Estimates for ideal, clean interfaces

surrogate r2SCAN+rVV10 run on Fm-3m Rh2P(111)/P63/mmc Pt2Si3(0001) interface finished: work of separation W_sep = 3.57 J/m2
surrogate r2SCAN+rVV10 run on Cr(110)/NbB(010) (CrB structure) (remark: this method has passed no lab check, and failed one on pairs that react) finished: work of separation W_sep = 4.07 J/m2
surrogate r2SCAN+rVV10 run on P63/mmc Co(0001)/Fd-3m ZrMo2(100) interface finished: work of separation W_sep = 4.02 J/m2
surrogate r2SCAN+rVV10 run on P-31m SrSb2O6(10-12)/F-43m ZnS(110) interface finished: work of separation W_sep = 0.85 J/m2
surrogate r2SCAN+rVV10 run on Fm-3m Fe3Si(110)/Cmce Ga(001) interface finished: work of separation W_sep = 2.49 J/m2
surrogate r2SCAN+rVV10 run on I41/amd Sn(100)/P-4m2 CdZnTe2(100) [zincblende (110)] interface (remark: this method failed a lab check: work of separation) finished: work of separation W_sep = 0.5 J/m2
surrogate r2SCAN+rVV10 run on P4/nmm CaHCl(001)/Pnma BaI2(100) interface finished: work of separation W_sep = 0.2 J/m2
surrogate r2SCAN+rVV10 run on Pnma BaI2(100)/P21/m TiS3(101) interface finished: work of separation W_sep = 0.27 J/m2
surrogate r2SCAN+rVV10 run on P4/mmm TiAl(001)/Pm-3m ScAl3(100) interface finished: work of separation W_sep = 4.86 J/m2
surrogate r2SCAN+rVV10 run on Sr(001)/WSi2(110) (molybdenum disilicide structure) (remark: this method has passed no lab check, and failed one on pairs that react) finished: work of separation W_sep = 1.67 J/m2
surrogate r2SCAN+rVV10 run on Fm-3m TaC(100) on P42/mnm GeO2(100) (remark: this method failed a lab check: work of separation) finished: work of separation W_sep = 1.66 J/m2
surrogate r2SCAN+rVV10 run on Fm-3m LaH2(111)/P63/mmc WB2(0001) interface finished: work of separation W_sep = 2.82 J/m2
surrogate r2SCAN+rVV10 run on P63/mmc Dy(0001)/Fm-3m CoSi2(111) interface finished: work of separation W_sep = 3.89 J/m2
surrogate r2SCAN+rVV10 run on P-3m1 HfSe2(0001) on F-43m CdTe(100) finished: work of separation W_sep = 0.24 J/m2
surrogate r2SCAN+rVV10 run on P-3m1 BaMg2Sb2(0001)/P3221 SiO2(10-10) interface finished: work of separation W_sep = 1.96 J/m2
surrogate r2SCAN+rVV10 run on P63/mmc Cd(0001)/P63/mmc Ti2GaC(0001) interface finished: work of separation W_sep = 3.27 J/m2
surrogate r2SCAN+rVV10 run on Cmcm Nb2B3(010) on Fm-3m Ag(100) finished: work of separation W_sep = 2.66 J/m2
surrogate r2SCAN+rVV10 run on R-3m NaLuS2(10-14)/P4/mmm K2PdCl4(111) interface finished: work of separation W_sep = 0.4 J/m2
surrogate r2SCAN+rVV10 run on Pbca PdSe2(001)/P4/nmm PrOI(001) interface finished: work of separation W_sep = 0.32 J/m2
surrogate r2SCAN+rVV10 run on F-43m ScNiSb(110) on R-3m NiCl2(0001) finished: work of separation W_sep = 0.37 J/m2
surrogate r2SCAN+rVV10 run on Fd-3m NdPt2(100)/I-4 Cu2ZnSnS4(100) interface (remark: this method failed a lab check: work of separation) finished: work of separation W_sep = 2.52 J/m2
surrogate r2SCAN+rVV10 run on P63/mmc Ru(0001)/Fm-3m BaSe(100) interface (remark: this method failed a lab check: work of separation) finished: work of separation W_sep = 1.23 J/m2
surrogate r2SCAN+rVV10 run on P63/m Nb3S4(10-10)/Ia-3d Y3Al5O12(110) interface (remark: this method failed a lab check: work of separation) finished: work of separation W_sep = 1.96 J/m2
surrogate r2SCAN+rVV10 run on Pm-3m LaZn(110)/Fm-3m Au(111) interface finished: work of separation W_sep = 2.72 J/m2